These calculated values have been blurred a little, so none is exact

crystal; symmetry; case; theory; remark; result
polar orthorhombic HfO2; Pca21; hafnium vacancy; approximate HSE06; "the host may rearrange around v_Hf(-1); v_Hf can rearrange into a lower defect"; -1/-2 charge-state transition energy above the VBM 1.87 eV
α-GaN; -; F_i defect immediately neighbouring a single Fe atom replacing Ga; approximate HSE06; Fe_Ga–F_i can rearrange into a lower defect; transition level above valence band (0/-1) 1.23 eV
Hf0.5Zr0.5O2 in hafnia's polar orthorhombic form, with Hf and Zr in alternate (001) planes; -; nearest-neighbor pair of a Ta_Hf substitution and a C_O substitution; approximate HSE06; -; transition level above valence band (-1/-3) 5.38 eV
rhombohedral LaAlO3; R-3c; F on O's site next to N on O's site; approximate HSE06; -; +5/+4 ionization level above the VBM 0.84 eV
α-quartz SiO2; -; nearest-neighbour pair of one Ga atom in place of a host Si atom and substitutional S on the O site; approximate HSE06; -; transition level above valence band (0/-1) 3.05 eV
cubic Sc2O3; -; one F atom in place of a host O atom and N substituting for O side by side; approximate HSE06; the host may rearrange around F_O–N_O(+5); ε(+5/+3) − E_V 1.43 eV
HfSiO4; I41/amd; complex of La on the Hf site and a Ti atom occupying a Hf site; approximate HSE06; -; thermodynamic charge transition level (-1/-2) from the valence band 3.95 eV
Cu2O; Pn-3m; Zn_Cu-H_i pair; approximate HSE06; -; ε(+2/+1) above the valence band maximum -0.11 eV
theta-Al2O3; -; vacancy of Al next to interstitial H; approximate HSE06; -; E(+1/0) − E_VBM 0.54 eV
β-Si3N4; -; nearest-neighbor pair of germanium on the silicon site and carbon substituting for silicon; approximate HSE06; -; transition level above valence band (0/-1) 3.94 eV
wurtzite AlN; -; Hf_Al-Ti_Al pair; approximate HSE06; -; thermodynamic charge transition level (0/-1) from the valence band 5.14 eV
A-La2O3; -; Zr atom occupying a La site next to a La vacancy; approximate HSE06; "the host may rearrange around Zr_La–v_La(+1); the host may rearrange around Zr_La–v_La(0)"; transition level above valence band (+1/0) 0.73 eV
c-In2O3; -; nearest-neighbour configuration of the Zr_In substitutional defect and a vacancy on the O sublattice; approximate HSE06; -; +3/+2 level relative to the VBM 2.48 eV
zinc-blende GaAs; -; Sn occupying one Ga site next to the As monovacancy; approximate HSE06; "Sn_Ga–v_As(-1) can rearrange into a lower defect; Sn_Ga–v_As can rearrange into a lower defect"; 0/-1 thermodynamic level (from VBM) 0.59 eV
cubic BAs; -; B vacancy; approximate HSE06; -; location of ε(0/-1) above the valence band edge 0.3 eV
β-Ga2O3; -; vacancy on the Ga sublattice and Si on the Ga sublattice side by side; approximate HSE06; "the host may rearrange around Si_Ga–v_Ga(+1); Si_Ga–v_Ga can rearrange into a lower defect"; transition level above valence band (+1/-2) 1.6 eV
rock-salt MgO; -; nearest-neighbor pair of Ti in place of one Mg atom and Al at a Mg site; approximate HSE06; -; E(+2/+1) − E_VBM 4.64 eV
monoclinic ZrO2; -; substitutional Ca on the Zr sublattice paired with a Sr_Zr substitution; approximate HSE06; "the host may rearrange around Ca_Zr–Sr_Zr(+1); a lower state of Ca_Zr–Sr_Zr(+1) may be missing; the host may rearrange around Ca_Zr–Sr_Zr(0)"; +1/0 thermodynamic level (from VBM) 0.96 eV
wurtzite BeO; -; vacancy of O next to interstitial H; approximate HSE06; -; ε(-1/-3) above the valence band maximum 8.25 eV
zinc-blende InP; -; Cd substituting for In as a nearest neighbour of a vacant In site; approximate HSE06; "Cd_In–v_In can rearrange into a lower defect; at or just beyond a band edge in HSE06"; thermodynamic -3/-4 level above the valence band 1.65 eV